# Approximate values from a learned model for materials that may not exist (not simulated directly)

We ran ML-HSE06 on a selenium vacancy in PdSiSeS2 (#12) (remark: further charges may be stable) and found that its acceptor ionization energy (0/−) is 1.87 eV.
When a carbon substitutional on phosphorus in Ca2CuZn2P3 (#194) is calculated with ML-HSE06 (remark: further charges may be stable), the acceptor ionization energy (0/−) is 0.01 eV.
When a magnesium substitutional on aluminum in Sr3Al2As4 (#15) is calculated with ML-HSE06 (remark: further charges may be stable), the acceptor ionization energy (0/−) is 0.02 eV.
We ran ML-HSE06 on Sb vacancy in Mg2AlSbN4 (Pmn21) (remark: further charges may be stable) and found that its acceptor ionization energy (0/−) is 2.67 eV.
We ran ML-HSE06 on an yttrium vacancy in Y2O3 (#204) (remark: further charges may be stable) and found that its acceptor ionization energy (0/−) is 1.38 eV.
We ran ML-HSE06 on a lithium substitutional on magnesium in MgIn2SnN4 (#121) (remark: further charges may be stable) and found that its acceptor ionization energy (0/−) is 0.37 eV.
When N on S's site in Ba2P2S6 (P21/c) is calculated with ML-r2SCAN+rVV10 with HSE06 band edges (remark: further charges may be stable), the acceptor ionization energy (0/−) is 1.33 eV.
We ran ML-r2SCAN+rVV10 with HSE06 band edges on an antimony substitutional on tellurium in Ge3TeSe2 (#156) (remark: further charges may be stable) and found that its acceptor ionization energy (0/−) is 0.00 eV.
We ran ML-r2SCAN with HSE06 band edges on an oxygen vacancy in Co2Mn3O8 (#31) (remark: further charges may be stable) and found that its acceptor ionization energy (0/−) is 2.02 eV.
We ran ML-DD-RSH-CAM on a manganese substitutional on titanium in Ti3Ag6Ge4O17 (#229) (remark: further charges may be stable) and found that its acceptor ionization energy (0/−) is 1.38 eV.
When a chlorine substitutional on oxygen in LuNbO4 (#15) is calculated with ML-HSE06 (remark: further charges may be stable), the acceptor ionization energy (0/−) is 4.26 eV.
We ran ML-r2SCAN+rVV10 with HSE06 band edges on a potassium substitutional on barium in BaCuScTe2Se (#63) (remark: further charges may be stable) and found that its acceptor ionization energy (0/−) is 0.00 eV.
We ran ML-HSE06 on B on Zn's site in Cu2ZnSnSe4 (I-4) (remark: further charges may be stable) and found that its acceptor ionization energy (0/−) is 1.00 eV.
When a nitrogen substitutional on oxygen in KTcO4 (#88) is calculated with ML-r2SCAN with HSE06 band edges (remark: further charges may be stable), the acceptor ionization energy (0/−) is 3.07 eV.
We ran ML-r2SCAN with HSE06 band edges on a rubidium vacancy in RbTaS3 (#11) (remark: further charges may be stable) and found that its acceptor ionization energy (0/−) is 0.24 eV.
When a carbon substitutional on antimony in SrSb2F12 (#2) is calculated with ML-HSE06 (remark: further charges may be stable), the acceptor ionization energy (0/−) is 3.17 eV.